However they are worded, all statements below give machine-learned estimates of the named method's results, not calculations or measurements. Some random noise has been added.

According to ML-estimated r2SCAN+rVV10, the work of separation for a film of NiAl(110) on baddeleyite-type HfO2(111) with an amount of S equivalent to 1/2 ML at the interface (remark: this method failed a lab check: a work of adhesion's change between two substrates) equals about 0.6 J/m².
With the ML-estimated r2SCAN+rVV10 functional, the interfacial work of separation for the Ag(111)/N-ended Ta2N(11-21) (ε-Fe2N structure) interface with a sheet density of 7.8e14 H atoms per cm² (remark: this method has passed no lab check, and failed one on pairs that react) works out to 1.16 J/m².
Method: ML-estimated r2SCAN; property: interfacial work of separation (both surfaces relaxed, impurity retained by the one that binds it more strongly); structure: the interface between Ir(111) and In2O3(0001) (corundum structure) containing 5.1 O atoms per square nanometre (remark: not checked against measurements); value: 0.2 J/m2.
Note that the ML-estimated r2SCAN+rVV10 work of separation (relaxed separated slabs minus the joined interface, per unit area, with the impurity on its preferred side) for Sb(0001) deposited over C at an areal density of 8.0 nm^-2 on MgTiO3(10-14) (ilmenite structure) (remark: this method failed a lab check: a work of adhesion's change between two substrates) is 0.5 J/m2.
Turning to the Cd(0001)-on-B-ended Mo2B(001) (CuAl2 structure) interface carrying 1.1e15 atoms/cm² of C (remark: this method has passed no lab check, and failed one on pairs that react), the ML-estimated r2SCAN+rVV10 relaxed separation work amounts to 0.8 J/m2.
In this work, the film-substrate work of separation (including relaxation, with the impurity remaining on the surface where it is more stable) for Pt(111) deposited over Cl at a coverage of 0.47 ML on WO3(001) (monoclinic tungsten trioxide structure) (remark: not checked against measurements) at the ML-estimated r2SCAN level is 0.0 J/m2.
With exchange and correlation described by ML-estimated r2SCAN+rVV10, the relaxed film-substrate work of separation for the NiAl(110)-on-CoSi2(111) (fluorite structure) interface carrying O at 0.31 monolayer coverage (remark: this method has passed no lab check, and failed one on pairs that react) is about 2.4 J/m2.
ML-estimated r2SCAN predicts the relaxed work of separation for the Rh(001)/orthorhombic perovskite-type LaScO3(100) interface after the addition of 6.6e14 B atoms per square centimetre (remark: not checked against measurements) to be 1.3 J/m².
The entry for RuAl(110) bonded to Y-ended YB2(11-21) (aluminium diboride structure) with H at an areal density of 9.1 nm^-2 in between (remark: not checked against measurements) records the ML-estimated r2SCAN work of separation as about 2.0 J/m².
If you need the relaxed interfacial work of separation for Ag(001) on delafossite-type PdCoO2(01-12) with 4.6e14 Cl atoms per square centimetre trapped beneath the film (remark: not checked against measurements), ML-estimated r2SCAN gives 0.45 J/m².
The short answer is that the ML-estimated r2SCAN+rVV10 relaxed separation work (lower of the values for leaving the impurity on the film or on the substrate) for the Au(111)-on-NbN(001) (rock salt structure) interface carrying F at 2.8 atoms per nm² (remark: this method has passed no lab check, and failed one on pairs that react) is 0.9 J/m².
Density functional theory with ML-estimated r2SCAN+rVV10 puts the relaxed separation energy per unit area for the interface between Cd(0001) and HfO2(110) (polar orthorhombic hafnia structure) containing C at an areal density of 12.3 nm^-2 (remark: this method failed a lab check: a work of adhesion's change between two substrates) at about 0.67 J/m².
Applied to Pd(001) on TaN-ended tungsten carbide-type TaN(10-11) with S at a dose of 2.2e14 cm^-2 where the two meet (remark: not checked against measurements), ML-estimated r2SCAN gives the impurity-modified work of separation as 2.2 J/m².
ML-estimated r2SCAN+rVV10 work of separation after relaxation for the In(101)/LiF(001) (rock salt structure) interface after the addition of a sheet density of 1.3e15 S atoms per cm² (remark: this method failed a lab check: a work of adhesion's change between two substrates): about 0.1 J/m2.
Density functional theory with ML-estimated r2SCAN puts the relaxed work of separation (impurity left on the energetically preferred surface) for the Ag(111)/PdCoO2(01-12) (delafossite structure) interface with H at a dose of 3.5e14 cm^-2 (remark: not checked against measurements) at about 1.1 J/m².
